ML-r2SCAN+rVV10 predicts that RbBr [Pm-3m] has a phonon free energy Fph(200 K) of -34 meV/atom.
ML-r²SCAN gives HfZrPdC [P-6m2, #187] an incompressibility K of 167 GPa.
ML-r2SCAN+rVV10 gives aurous sulfide (Au2S) [Cmcm, #63] a phonon free energy Fph(100 K) of 17 meV/atom.
ML-r2SCAN+rVV10 predicts that Fm-3m Pt(111) on P63/mmc Zr(10-11), fit 3 has a ΔΦ (Pt relative to Zr) of 2.0 eV.
ML-r2SCAN+U shifted to the HSE06 gap gives MnCrCO6 [R-3m] a refractive index nc at 589 nm of 2.6.
ML-r²SCAN gives Ca5Zn2Sn5 [Immm, #71] an imaginary relative permittivity (2nk) at 633 nm of 22.
ML-HSE06 with spin–orbit coupling gives the AlAs/Ge0.84375Si0.15625 interface grown on Si0.5Ge0.5(001) an estimated bandgap of AlAs of 1.8 eV.
ML-PBEsol+U predicts that Ca2HgO2F2 [I4/mmm, #139] has a highest polar longitudinal optical phonon frequency of 585 cm-1.
ML-r²SCAN predicts that ScHf3Si4 [Pm, #6] has an ε2^inter(1.5 eV) of 23.
ML-r2SCAN+U+rVV10 predicts that TlBr2 [C2/m, #12] has a C44 of 5 GPa.
ML-r²SCAN gives a-Cu7N17Zn76 (remark: a learned potential made the glass) a mean bond length ⟨d⟩ of 2.51 Å.
ML-r²SCAN predicts that the (0001) surface of SrHf4(AsO4)6 [R-3] (from the bulk band edges) has an electron affinity χ of 2.8 eV.